A machine-learned model estimated all of the following values to approximate the stated functional; they are not calculations or measurements. Some random noise has been added.

The ML-r2SCAN+rVV10 result for the relaxed work of separation (impurity left on the energetically preferred surface) of Cr(110) in contact with HfO2(111) (baddeleyite structure) across an interface containing a sheet density of 8.2e14 Mg atoms per cm² (remark: this method failed a lab check: a work of adhesion's change between two substrates) is 1.2 J/m2.
For the segregation energy (negative when the best interface site is more stable than a site inside the semiconductor) for the Mn interstitial placed at the Er (hcp)-on-Si(111) interface (remark: an idealized interface), the ML-r2SCAN value is about -1.14 eV.
The ML-HSE06 data give the defect-defect binding energy for an interstitial Cr atom in the first coordination shell of an interstitial Li atom in zinc-blende GaAs (remark: all defects neutral) as 0.8 eV.
Estimated binding energy (cost of moving the two defects far apart, all species neutral) for an extra Fe atom between lattice sites and Y at a site normally held by Ga in adjacent positions in the InGaZnO4 (P2/m) lattice (ML-HSE06): 0.2 eV.
This section concerns the first-neighbour pair formed by a single Sb atom replacing Cd and an extra Zr atom between lattice sites in zinc-blende CdTe (remark: all defects neutral), whose defect-defect binding energy in ML-HSE06 is about 1.60 eV.
For HfO2(100) (polar orthorhombic hafnia structure) coated with Mo(110), with N at a coverage of 0.64 ML at the boundary (remark: not checked against measurements), the relaxed separation work expected from ML-r2SCAN is 1.2 J/m2.
For a system consisting of an extra Nb atom between lattice sites attached to a single BeV defect in Si (Fd-3m), the ML-HSE06 sequential binding energy (energy with which the preformed neutral cluster holds one further neutral interstitial) is about 3.4 eV.
In the case of VB(111) (CrB structure) covered first with 7.6e14 atoms/cm² of B and then with Au(001) (remark: this method has passed no lab check, and failed one on pairs that react), the work of separation (relaxed, with the impurity staying on whichever surface gives the lower energy) from ML-r2SCAN+rVV10 is 2.9 J/m2.
For the segregation energy (negative when the best interface site is more stable than a site inside the semiconductor) of a single Sc interstitial sitting between the RhSi (FeSi type) film and the Ge(110) surface (remark: an idealized interface), ML-r2SCAN yields about -3.0 eV.
ML-HSE06 | an interstitial Pt atom as a nearest neighbour of interstitial O in β-Ga2O3 | defect-pair binding energy (all species neutral, positive for attraction) | 3.04 eV
For substitutional N at the Y3Si5/SiGe(001) interface (remark: an idealized interface), the ML-r2SCAN dopant segregation energy is about -2.78 eV.
The ML-r2SCAN value of the film-substrate work of separation (including relaxation, with the impurity remaining on the surface where it is more stable) for Mg(0001) bonded to ζ-Fe2N-type Mo2C(111) with 6.1e14 atoms/cm² of C in between (remark: not checked against measurements) is about 2.9 J/m2.
For the C4V complex in germanium after capturing interstitial Al (remark: all defects neutral), we find the ML-HSE06 binding energy of the added interstitial to be 5.8 eV.
For one Na atom in an interstitial position sitting between the ZrNi2Ga film and the Ge(110) surface (remark: an idealized interface), the interfacial segregation energy (energy at the preferred interface site, taking the semiconductor interior as zero) expected from ML-r2SCAN is -1.12 eV.
When the 1NN complex of a substitutional Mo atom with In occupying one Si site in Si is treated with ML-HSE06, the complex binding energy (sum of the two neutral formation energies minus that of the neutral pair) is about 0.34 eV.
Estimated interfacial dopant segregation energy for Sn substituting for Si at the interface of Si(001) with an overlayer of Tl (remark: an idealized interface) (ML-r2SCAN): -0.7 eV.
